1. Sr5AuCr4 [P4/mmm]: ML-r²SCAN Fermi-level density of states 0.608 per eV per atom
2. BiSc(BO3)2 [R-3], nitrogen substituting for oxygen, growth conditions giving the lowest defect formation energy: ML-r²SCAN with HSE06 band edges (remark: further charges may be stable) energy of formation for net charge +2 with the electron chemical potential at the VBM 2.36 eV
3. GeCaZn2F8 [I-4]: ML-HSE06 reflectance in the transparent region below the gap 0.0509
4. Sc2O(TeO3)2 [C2/c], nitrogen substituting for oxygen: ML-DD-RSH-CAM (remark: further charges may be stable) (0/1-) acceptor level below the conduction band 3.45 eV
5. BaCa4Ag [P2_1/m]: ML-r²SCAN minimum unscreened plasma energy over polarizations 1.94 eV
6. Ag3RuF3 [R-3]: ML-r²SCAN+rVV10 spectral position of the reflectivity minimum 483 nm
7. strontium hafnate (010) grown on lanthanum yttrium oxide (100): ML-r²SCAN+rVV10 interface dipole 0.22 eV
8. InTi2NbO8 [I-4m2]: ML-r²SCAN shifted to the HSE06 gap long-wavelength index of refraction 2.27